Machine-learning estimates, not calculations

the ZnGeAs2(110) [I-42d]/CaF2(110) [Fm-3m] interface was studied in ML-predicted r2SCAN+rVV10, where its interfacial work of separation equals 0.59 J m-2.
Mo(110) deposited on MoO3(100) was studied in ML-predicted r2SCAN+rVV10 (remark: this method failed a lab check: a work of adhesion's change between two substrates), where its interfacial work of separation equals 2.45 J m-2.